Task: estimate the ML-HSE06 result for BaCa₅InBi₂AlO₆ (Cmcm, #63).
Answer: predicted band gap E<sub>g</sub> 1.6 eV